Approximate values: calculated results with some random noise added.

Checked the approximate r2SCAN pair binding energy ((As_Si–Sc_Si)^{•} formed from As_Si^{•} + Sc_Si^{×}, positive = bound) for an As–Sc defect pair (As_Si–Sc_Si) in 4H-silicon carbide and got 0.05 eV.
Approximate HSE06 puts the pair binding energy ((Al_Zr–N_O)^{•••} formed from Al_Zr′ + N_O^{••••}, positive = bound) for an Al–N defect pair (Al_Zr–N_O) in HfZrO4 (HZO) (Pc, No. 7, atomically ordered alloy) at about 2.77 eV.
For Al on Ge's site next to a vacancy of O in alpha-quartz GeO2 (P3121) (remark: a lower state of Al_Ge–v_O(+2) may be missing), we find the approximate r2SCAN pair binding energy ((Al_Ge–V_O)^{••} formed from Al_Ge^{×} + V_O^{••}, positive = bound) to be about 0.3 eV.
For the pair binding energy ((N_O–V_O)^{•••••} formed from N_O^{•••} + V_O^{••}, positive = bound) of N on O's site next to a vacancy of O in rhombohedral LaAlO3 (R-3c) (remark: N_O–v_O(+5) may not be converged), approximate PBE0 yields -0.5 eV.
